ML estimates for possibly hypothetical materials (not first-principles results)

We ran ML-r2SCAN on Pd3MnTi2 (#194) and found that its bare plasma frequency ωpl is 2.66 eV.
When Au2MgO4 (#14) (calculated at 300 K) is calculated with ML-r2SCAN, the isotopically pure κph is 7.9 W/m-K.
When W2SnO8 (#15) is calculated with ML-HSE06, the ε(0) is 11.0.
When K0.5Na0.5NbO3/LaAl0.5Y0.5O3 on KTaO3(001) is calculated with an ML model of a dielectric-dependent hybrid + spin-orbit coupling (remark: this method failed a lab check), the valence-band offset (K0.5Na0.5NbO3 minus LaAl0.5Y0.5O3) is 0.20 eV.
We ran ML-r2SCAN on the W2AcYN6(010) surface (#15) and found that its valence band maximum below the vacuum level is 5.05 eV.
We ran ML-r2SCAN on a dilute Ge solute in Cu and found that its enthalpy of dissolution of the solute from its elemental form is 0.05 eV.
We ran ML-r2SCAN on W2Pd3Zn13Ta2 (#160) and found that its B0 is 167 GPa.
When Cu2CoGaTe2Se2 (#14) is calculated with ML-DD-r2SCANH with spin-orbit coupling, the predicted VBM–CBM gap is 0.64 eV.
We ran ML-HSE06 on C on N's site in Sr2InPN4 (Pmn21) (remark: further charges may be stable) and found that its acceptor ionization energy (0/−1) is 1.41 eV.
When ZnNi4Mg2Ge (#2) is calculated with ML-r2SCAN, the bare plasma frequency ωpl is 4.62 eV.
We ran ML-HSE06 on amorphous SiAlTaOx (Si:Al:Ta = 63:29:8) (remark: a learned potential made the glass) and found that its predicted gap with tail states is 5.37 eV.
We ran ML-HSE06 + spin-orbit coupling on an InAlP (In content 31.25%)/InAlAs (In content 50%) heterostructure (substrate: GaAs(001)) (remark: this method failed a lab check) and found that its valence-band offset (In0.3125Al0.6875P minus In0.5Al0.5As) is -0.69 eV.